Estimated by a model fitted to DFT

ML-HSE06 run on monoclinic HfO2, Na on the Hf sublattice next to a vacant Hf site finished: binding energy (positive if they attract) (Na_Hf(-3) + v_Hf(-4) → Na_Hf–v_Hf(-7)) = -1.63 eV
ML-HSE06 run on monoclinic ZrO2, substitutional Cd on the Zr site with Ge occupying one Zr site as its nearest neighbour finished: binding energy (positive if they attract) (between neutral defects) = 0.64 eV
ML-HSE06 run on 4H-SiC, one N atom in an interstitial position with substitutional Cl on the Si site as its nearest neighbour finished: neutral binding energy = 2.7 eV
ML-predicted HSE06 run on α-Al2O3, Ni_Al-Cu_i complex finished: binding energy of the pair in charge state 0 = 1.04 eV
estimated HSE06 run on β-Ga2O3 (C2/m), complex of Fe substituting for Ga and substitutional La on the Ga sublattice finished: stabilization energy of the pair in Fe_Ga(+1) + La_Ga(0) → Fe_Ga–La_Ga(+1) = 0.31 eV
ML-estimated HSE06 run on wurtzite AlN, extra, interstitial Ni atom beside the Al vacancy finished: association energy for v_Al(-2) + Ni_i(+1) → v_Al–Ni_i(-1) = 4.08 eV